- PaHBr6 in P-1: ML-r2SCAN+rVV10 CBM effective mass 25.4 m_0
- InAs in P6_3mc, C_As defect: ML-r2SCAN+rVV10 with HSE06 band edges (remark: further charges may be stable) trap level Et − Ev (-/0) 0.02 eV
- ordered FrRb1.5K0.5F3 in C2/m: ML-DFT-r2SCAN CBM effective mass 0.44 m_0
- SrHf(LaO3)2 in R-3, (10-14) slab: an ML model of the study of adsorption in HSE06 (starting from r2SCAN's structures) energy of adsorption of CO from the Heyd–Scuseria–Ernzerhof (HSE06) functional -0.55 eV
- a-SiO2/(Ga,Gd)Ox/a-HfO2 (Ga:Gd = 75:25 in the interlayer): ML-DFT-r2SCAN (remark: a learned potential made the glass; this method failed a lab check; the HfO2 is largely crystalline) gate threshold voltage shift -0.056 V
- Ra4In6Ge3OF24 in P4_2/nmc: ML-DFT-r2SCAN enthalpy of formation -2.89 eV per atom
- amorphous In-Ge-Te (33 at.% Ge and 28 at.% Te, balance In): ML-r2SCAN+rVV10 (remark: a learned potential made the glass) E 42.1 GPa
- ScTiMn3Ge in P6_3mc: ML-DFT-PBEsol estimated band gap Eg 0.00 eV
- pentatitanium trisilicide/cadmium selenide (0001) Schottky junction: ML-DFT-r2SCAN γ_int 0.00 J/m²
- amorphous Si31Sb15Te43S11: ML-DFT-HSE06 (remark: a learned potential made the glass) estimated E_gap (excl. tail states) 1.79 eV
- La4B5 in Pbam, (041) slab: ML-DFT-r2SCAN electron work function 2.57 eV
- Cu8Ta(BC4N4)7(CN)4 in R3: ML-DFT-HSE06 estimated band gap Eg 2.79 eV
- TiNiZn3 in P4/nmm: ML-DFT-r2SCAN B0 125 GPa
- MnZnSb2S6 in Pmn21: ML-DFT-HSE06 estimated band gap Eg 1.39 eV
- GeTe2PdS2 in P-3: ML-DFT-r2SCAN B0 24.9 GPa
- RbK2LuV2O8 in P-3m1: ML-DFT-HSE06 high-frequency relative permittivity 3.04
- FeCu7Te2Pd9W7 in P-62m: ML-DFT-r2SCAN (remark: without LO-TO splitting) maximum zone-center phonon frequency (no LO-TO splitting) 258 cm-1
- Sr3Ga2Al3 in P6_3/mmc: ML-DFT-r2SCAN resistivity ρ at 300 K 60 μΩ-cm
- amorphous silicon titanium boron germanium oxide (Si0.57Ti0.23B0.11Ge0.09O1.945): ML-r2SCAN+rVV10 (remark: a learned potential made the glass) E_form -2.87 eV per atom
- SrZnO2 in R-3m, Zn_Sr defect, Δμ at the growth limit of lowest defect ΔHf: ML-r2SCAN with HSE06 band edges (remark: further charges may be stable) midgap formation energy 1.34 eV
- C11H10N2 in P-1: ML-QSGW estimated band gap Eg 5.40 eV
- crystalline RuW/a-HfSiO4 gate stack, with 2 O/nm² at the interface: ML-DFT-r2SCAN (remark: a learned potential made the glass; this method failed a lab check) effective gate work function φm,eff 4.68 eV
- dicalcium nitride/AlGaN2(10-10) Schottky junction: ML-DFT-r2SCAN γ_int 0.57 J/m²
- amorphous boron calcium silicon lanthanum oxide (B0.74Ca0.11Si0.09La0.06O1.49): ML-r2SCAN with HSE06's shift (remark: a learned potential made the glass; this method failed a lab check) estimated Tauc optical gap 6.94 eV